Estimated by a model fitted to DFT

Formula, Space group, Case, Theory, Remark, Result
disilicon dinitride oxide (Si₂N₂O), Cmc2₁, As replacing N complexed with a Ni interstitial, ML-estimated HSE06, shallow levels aren't counted, donor level (+1/0) above E_v 2.4 eV
zinc-blende InP, F-43m, Sr on In's site next to interstitial Na, ML-estimated HSE06, -, pairing energy (isolated defects minus complex) for neutral pair from neutral constituents 1.8 eV